Surrogate-model predictions for possibly hypothetical materials (not simulated directly):

Calculations on Mg3Hg3SbAs3 [Ia-3] with ML-DFT (r2SCAN) yield an electron effective mass of 0.07 m_0.
Calculations on Cs4Sn(P2S6)2 [C2/c] with ML-r2SCAN+rVV10 yield an electron effective mass of 1.8 m_0.
Calculations on Zr5Sn5O14 [C222] with ML-r2SCAN+U yield an electron effective mass of 0.7 m_0.
Calculations on Au<sub>4</sub>S<sub>3</sub>Sr [No. 62] with ML-DFT (r2SCAN) yield an electron effective mass of 0.5 m_0.